Q: What does ML-r2SCAN shifted to the HSE06 gap give for Mg5Si2O8H2 (space group P21/c)?
A: The real part of the complex refractive index at 589 nm is 1.64.

Task: estimate the ML-r2SCAN shifted to the HSE06 gap result for Ca2C2O4 (space group Cm).
Answer: real part of the complex refractive index at 589 nm 1.72

Task: estimate the ML-r2SCAN shifted to the HSE06 gap result for SrPaO4 (space group I41/a).
Answer: real part of the complex refractive index at 589 nm 2.23

Q: What does ML-r2SCAN shifted to the HSE06 gap give for Na6ZnF8 (space group Fm-3m)?
A: The real part of the complex refractive index at 589 nm is 1.36.

Q: What does ML-r2SCAN+rVV10 shifted to the HSE06 gap give for AgInSe2 (space group C2/c)?
A: The real part of the complex refractive index at 589 nm is 3.25.

Task: estimate the ML-r2SCAN+rVV10 shifted to the HSE06 gap result for C24H20BTm (space group I-42m).
Answer: real part of the complex refractive index at 589 nm 1.88

Q: What does ML-r2SCAN shifted to the HSE06 gap give for CuInZrS3 (space group Cmcm)?
A: The real part of the complex refractive index at 589 nm is 3.85.

Task: estimate the ML-r2SCAN+U shifted to the HSE06 gap result for CsBiTeO6 (space group P312).
Answer: real part of the complex refractive index at 589 nm 1.88

Task: estimate the ML-r2SCAN+U+rVV10 shifted to the HSE06 gap result for Zn7Cr2BrCl17 (space group R-3m).
Answer: real part of the complex refractive index at 589 nm 1.84

Task: estimate the ML-r2SCAN+rVV10 shifted to the HSE06 gap result for Cs5Tl18Br8Cl15 (space group P4/n).
Answer: real part of the complex refractive index at 589 nm 2.17

Q: What does ML-r2SCAN shifted to the HSE06 gap give for CsK2RbGe2S3O3 (space group P2)?
A: The real part of the complex refractive index at 589 nm is 1.83.

Q: What does ML-r2SCAN+rVV10 shifted to the HSE06 gap give for InOCl (space group Pmmn)?
A: The real part of the complex refractive index at 589 nm is 1.89.

Q: What does ML-r2SCAN+rVV10 shifted to the HSE06 gap give for C24F30S2Se4 (space group P-1)?
A: The real part of the complex refractive index at 589 nm is 1.93.

Task: estimate the ML-r2SCAN+rVV10 shifted to the HSE06 gap result for C8H10Cd2N4O10S (space group P-1).
Answer: real part of the complex refractive index at 589 nm 1.72

Task: estimate the ML-r2SCAN+rVV10 shifted to the HSE06 gap result for PI3 (space group R-3).
Answer: real part of the complex refractive index at 589 nm 2.81

Q: What does ML-r2SCAN+U shifted to the HSE06 gap give for Ca4Hf2Ti2CoO13 (space group Ccc2)?
A: The real part of the complex refractive index at 589 nm is 2.13.

Q: What does ML-r2SCAN shifted to the HSE06 gap + spin-orbit coupling give for CsKUO4 (space group I4mm)?
A: The real part of the complex refractive index at 589 nm is 1.90.

Task: estimate the ML-r2SCAN+U result for KTmCuO3 (space group C2/m).
Answer: real part of the complex refractive index at 589 nm 2.28

Task: estimate the ML-r2SCAN shifted to the HSE06 gap result for Pr17Dy6InO36 (space group P1).
Answer: real part of the complex refractive index at 589 nm 1.97

Task: estimate the ML-r2SCAN+rVV10 shifted to the HSE06 gap result for Ca2GeTe4 (space group Cmmm).
Answer: real part of the complex refractive index at 589 nm 3.35

Task: estimate the ML-r2SCAN+rVV10 shifted to the HSE06 gap result for ordered Ba2AsBr0.5Cl0.5 (space group P2/m).
Answer: real part of the complex refractive index at 589 nm 2.75

Task: estimate the ML-r2SCAN shifted to the HSE06 gap result for ThPu4O10 (space group I4/mmm).
Answer: real part of the complex refractive index at 589 nm 2.32

Task: estimate the ML-r2SCAN+U shifted to the HSE06 gap result for SrCrTeO6 (space group C2).
Answer: real part of the complex refractive index at 589 nm 2.00

Task: estimate the ML-r2SCAN shifted to the HSE06 gap result for AgAuV2O7 (space group P21/c).
Answer: real part of the complex refractive index at 589 nm 2.47

Q: What does ML-r2SCAN+U shifted to the HSE06 gap give for PbBi2ZnO6 (space group R3)?
A: The real part of the complex refractive index at 589 nm is 2.51.

Q: What does ML-r2SCAN+rVV10 shifted to the HSE06 gap give for ScIrF6 (space group C2)?
A: The real part of the complex refractive index at 589 nm is 1.66.

Q: What does ML-r2SCAN+U shifted to the HSE06 gap give for Hg2Ni3O8 (space group R-3m)?
A: The real part of the complex refractive index at 589 nm is 3.38.

Q: What does ML-r2SCAN+rVV10 shifted to the HSE06 gap give for C4H12N4O7Pd (space group P-1)?
A: The real part of the complex refractive index at 589 nm is 1.70.

Task: estimate the ML-r2SCAN+rVV10 shifted to the HSE06 gap result for C10H11NO2S (space group P-1).
Answer: real part of the complex refractive index at 589 nm 1.82

Q: What does ML-r2SCAN+rVV10 shifted to the HSE06 gap give for K6Be3Ag3As5 (space group P21)?
A: The real part of the complex refractive index at 589 nm is 3.17.

Q: What does ML-r2SCAN shifted to the HSE06 gap give for InTiO3 (space group P-31m)?
A: The real part of the complex refractive index at 589 nm is 2.32.

Task: estimate the ML-r2SCAN shifted to the HSE06 gap result for CuInPuSe4 (space group I-4).
Answer: real part of the complex refractive index at 589 nm 2.61